Surrogate-model predictions

{"formula": "zinc-blende GaAs", "sg": "F-43m", "case": "Ge on Ga's site next to Nb on Ga's site", "xc": "ML-predicted HSE06", "complex binding energy, Ge_Ga(+1) + Nb_Ga(+2) → Ge_Ga–Nb_Ga(+3) [eV]": -0.57}
{"formula": "zinc-blende InP", "case": "Ga replacing a P atom next to Ga in place of one P atom", "xc": "estimated HSE06", "binding energy for E_F pinned at mid-gap [eV]": 0.85}
{"formula": "β-Ga2O3", "sg": "C2/m", "case": "Nb on the Ga site beside substitutional Cl on the O sublattice", "xc": "surrogate HSE06", "fixed-charge binding energy (q = +2) [eV]": -0.61}
{"formula": "low quartz (SiO2)", "case": "substitutional Be on the Si sublattice beside B in place of one Si atom", "xc": "ML-HSE06", "pair binding energy at total charge -1 [eV]": 1.43}
{"formula": "cubic Sc2O3", "case": "F on O's site next to Te on O's site", "xc": "surrogate HSE06", "binding energy with the Fermi level at the conduction band's bottom [eV]": 0.98}
{"formula": "wurtzite AlN", "case": "nearest-neighbour pair of the W_Al substitutional defect and substitutional I on the N site", "xc": "surrogate HSE06", "binding energy when E_F lies at mid-gap [eV]": -0.28}
{"formula": "rhombohedral LaAlO₃", "sg": "R3̄c", "case": "complex formed by an interstitial vanadium atom and a missing La atom", "xc": "surrogate HSE06 hybrid DFT", "pairing energy (positive means attraction) for (V_La-vanadiumᵢ)[−1] from V_La[−3] + vanadiumᵢ[+2] [eV]": 2.85}
{"formula": "rutile TiO2", "case": "extra, interstitial chlorine atom beside substitutional gallium on the titanium sublattice", "xc": "ML-estimated HSE06", "fixed-charge binding energy for Ga_Ti(0) + Cl_i(+1) → Ga_Ti–Cl_i(+1) [eV]": 0.46}
{"formula": "Hf0.5Zr0.5O2 in hafnia's polar orthorhombic form, with Hf and Zr in alternate (001) planes", "case": "In_Zr substitutional defect in the first coordination shell of substitutional Ta on the Hf site", "xc": "ML-estimated HSE06", "Fermi-level-dependent binding energy at the host's own trapped hole's level [eV]": -0.03}
{"formula": "HfO2", "sg": "Pca21", "case": "substitutional Sn on the Hf site and Na occupying one Hf site side by side", "xc": "ML-estimated HSE06", "pair binding energy (Na_Hf(+1) + Sn_Hf(0) → Na_Hf–Sn_Hf(+1)) [eV]": 0.36}
{"formula": "sinoite (Si2N2O)", "case": "1NN complex of As substituting for O with one Ge atom in place of a host Si atom", "xc": "estimated HSE06", "binding energy (positive if they attract) (As_O(+2) + Ge_Si(0) → As_O–Ge_Si(+2)) [eV]": 0.79}
{"formula": "theta-Al2O3", "sg": "C2/m", "case": "Ga on Al's site next to Sc on Al's site", "xc": "ML-HSE06", "binding energy when E_F lies at the valence band's top [eV]": -0.01}
{"formula": "h-BN", "case": "Ga_N-Ta_B complex", "xc": "estimated HSE06", "binding energy (positive if they attract) (Ga_N(0) + Ta_B(0) → Ga_N–Ta_B(0)) [eV]": 3.45}
{"formula": "tetragonal SrTiO3", "sg": "I4/mcm", "case": "C substituting for Ti paired with a Sr vacancy", "xc": "ML-estimated HSE06", "binding energy for C_Ti(+1) + v_Sr(0) → C_Ti–v_Sr(+1) [eV]": 0.63}
{"formula": "wurtzite GaN", "case": "Fe_Ga-Sr_Ga pair", "xc": "ML-estimated HSE06", "energy released by the reaction Fe_Ga(0) + Sr_Ga(-1) → Fe_Ga–Sr_Ga(-1) [eV]": 0.12}
{"formula": "β-Si3N4", "case": "complex of one O atom in an interstitial position and one P atom in place of a host N atom at nearest-neighbour separation", "xc": "ML-HSE06", "energy lowering upon pairing, P_N(+2) + O_i(+1) → P_N–O_i(+3) [eV]": 3.49}
{"formula": "cubic Y2O3", "sg": "Ia-3", "case": "nearest-neighbour pair of C on the O sublattice and a single C interstitial", "xc": "ML-HSE06", "energy gain upon C_O(-2) + C_i(-2) → C_O–C_i(-4) [eV]": -0.8}
{"formula": "wurtzite ZnO", "sg": "P63mc", "case": "nearest-neighbour configuration of C at a site normally held by Zn and an interstitial Zn atom", "xc": "estimated HSE06", "complex binding energy, C_Zn(0) + Zn_i(+2) + e⁻ → C_Zn–Zn_i(+1) [eV]": 2.38}
{"formula": "monoclinic ZrO2", "case": "Ge_Zr-Ni_Zr pair", "xc": "ML-predicted HSE06", "binding energy of the complex formed via Ge_Zr(-2) + Ni_Zr(-2) → Ge_Zr–Ni_Zr(-4) [eV]": -0.27}
{"formula": "InGaZnO4", "sg": "P2/m", "case": "nearest-neighbour configuration of the Ca_In substitutional defect and Al at a site normally held by Ga, an ordered alloy", "xc": "ML-estimated HSE06", "association energy for Al_Ga(0) + Ca_In(0) → Al_Ga–Ca_In(0) [eV]": 0}
{"formula": "cubic diamond (C)", "case": "complex of P in place of one C atom and a N atom at an interstitial site", "xc": "ML-estimated HSE06", "energy lowering upon pairing, P_C(0) + N_i(-1) → P_C–N_i(-1) [eV]": 1.56}
{"formula": "GaSb-I", "case": "first-neighbour pair formed by substitutional Mg on the Ga site and Li at a site normally held by Ga", "xc": "ML-estimated HSE06", "stabilization energy of the pair in Li_Ga(-2) + Mg_Ga(-1) → Li_Ga–Mg_Ga(-3) [eV]": -0.49}
{"formula": "beta-SiC", "case": "N_C-O_i pair", "xc": "surrogate HSE06", "binding energy for E_F pinned at the conduction band's bottom [eV]": 0.3}
{"formula": "HfSiO4", "sg": "I41/amd", "case": "nearest-neighbour pair of the Sc_Si substitutional defect and the Br_O substitutional defect", "xc": "ML-predicted HSE06", "stabilization energy of the pair in Br_O(+1) + Sc_Si(+1) → Br_O–Sc_Si(+2) [eV]": 1.45}